Estimates for ideal, clean interfaces

crystal & functional & remark & work of separation [J/m²] \\
\hline
LiGa(110)/ZnIn2Te4(100) junction & surrogate r2SCAN+rVV10 & this method failed a lab check: work of separation & 0.9 \\
ScPd3(100)/Ti6Ge5(010) junction & surrogate r2SCAN+rVV10 & - & 3.3 \\
MoP2(111)/Cs2HgO2(101) junction & surrogate r2SCAN+rVV10 & this method failed a lab check: work of separation & 0.3 \\
TaRu(101)/Tl2PtCl6(100) junction & surrogate r2SCAN+rVV10 & this method failed a lab check: work of separation & 0.9 \\
Ni3Si(110)/SrCaSn(100) junction & surrogate r2SCAN+rVV10 & this method failed a lab check: work of separation & 2.2 \\
Ti2AlC(0001)/LaMg3(110) junction & surrogate r2SCAN+rVV10 & - & 2.7 \\
SrCaGe(100)/CsS(010) junction & surrogate r2SCAN+rVV10 & - & 0.5 \\
Li3TaO4(001)/CoAl2O4(100) junction & surrogate r2SCAN+rVV10 & - & 1.9 \\
Cmcm ZrSi2(021) on Pm-3m TbZn(110) & surrogate r2SCAN+rVV10 & - & 2.5 \\
Ni3P(100)/Ni3S2(10-11) junction & surrogate r2SCAN+rVV10 & - & 2.2 \\
NiAl(110)/HfN(110) & surrogate r2SCAN+rVV10 & this method has passed no lab check, and failed one on pairs that react & 3 \\
P63/mmc Ti(10-10) on Pnma Fe3C(010) & surrogate r2SCAN+rVV10 & - & 4.8 \\
NiSb2(010)/Ni3B(001) junction & surrogate r2SCAN+rVV10 & - & 2.9 \\
DyCl3(010)/SnO2(110) junction & surrogate r2SCAN+rVV10 & - & 0.4 \\
F-43m BAs(110) on P213 RuSi(110) & surrogate r2SCAN+rVV10 & - & 2.5 \\
BiGaO3(001)/rhombohedral LaAlO3(01-12) junction & surrogate r2SCAN+rVV10 & - & 1.6 \\
Fm-3m Li2S(110) on Fm-3m CaSe(100) & surrogate r2SCAN+rVV10 & - & 0.4 \\
Mo3B2(100)/CuGaO2(01-12) junction & surrogate r2SCAN+rVV10 & this method failed a lab check: work of separation & 1.8 \\
CuInS2(110)/monoclinic BiVO4(11-1) junction & surrogate r2SCAN+rVV10 & - & 0.5 \\
MnTiO3(01-12)/GaP(110) junction & surrogate r2SCAN+rVV10 & - & 0.7 \\
Zr5Si3(10-10)/AgInS2(110) junction & surrogate r2SCAN+rVV10 & this method failed a lab check: work of separation & 2.7 \\
ThNi2(0001)/LaMg3(111) junction & surrogate r2SCAN+rVV10 & - & 3.3 \\
P4/mmm TiAlN2(001) [rock salt (100)] on Cmcm BaPd(010) & surrogate r2SCAN+rVV10 & - & 0.9 \\
TiSi(001)/KCuO2(010) junction & surrogate r2SCAN+rVV10 & this method failed a lab check: work of separation & 1.3 \\
SiO2(101) [P41212]/SrCaSn(001) junction & surrogate r2SCAN+rVV10 & - & 2.4 \\
P63/mmc PtSb(10-10) on P63/mmc Be(10-11) & surrogate r2SCAN+rVV10 & - & 2.1 \\
ScAuSn(110)/BeO2H2(001) junction & surrogate r2SCAN+rVV10 & - & 0.8 \\
Fm-3m Ni(111) on Fddd RuGa2(010) & surrogate r2SCAN+rVV10 & this method failed a lab check: work of separation & 3.5 \\
Pt3Si(110)/cubic ZrO2(111) junction & surrogate r2SCAN+rVV10 & this method failed a lab check: work of separation & 1.2 \\
VIr3(111)/CeO2(110) junction & surrogate r2SCAN+rVV10 & this method failed a lab check: work of separation & 1.9 \\
AlB2(0001)/RuAs2(010) junction & surrogate r2SCAN+rVV10 & this method failed a lab check: work of separation & 2.5 \\
P6/mmm YB2(10-11) on I4/m Ta4N5(001) & surrogate r2SCAN+rVV10 & - & 2.6 \\